Estimates for ideal, clean interfaces

Crystal & Functional & Remark & Work of separation [J/m²] \\
\hline
kagome CoSn(20-21) on a perovskite YScO$_{3}$(110) substrate & estimated r²SCAN+rVV10 & this method failed a lab check: work of separation & 1.15 \\
orthorhombic BaMgF$_{4}$(010) on an orthorhombic antiperovskite Sr$_{3}$SiO(001) substrate & estimated r²SCAN+rVV10 & - & 0.65 \\
orthorhombic BiInO$_{3}$(110) on a cubic CoCr$_{2}$O$_{4}$(100) substrate & estimated r²SCAN+rVV10 & - & 1.44 \\
hexagonal CdS(10-10) on a trigonal CaCd$_{2}$Sb$_{2}$(0001) substrate & estimated r²SCAN+rVV10 & - & 0.64 \\
cubic CuI(110) on a rhombohedral BaTiF$_{6}$(11-20) substrate & estimated r²SCAN+rVV10 & - & 0.18 \\
Im-3m Ta(100) on P-62m TaN(11-20) & estimated r²SCAN+rVV10 & - & 4.12 \\
tetragonal Cu$_{2}$HgSiTe$_{4}$(001) on a cubic KCl(100) substrate & estimated r²SCAN+rVV10 & - & 0.27 \\
hexagonal Hf(0001) on a cubic YZn(110) substrate & estimated r²SCAN+rVV10 & - & 2.89 \\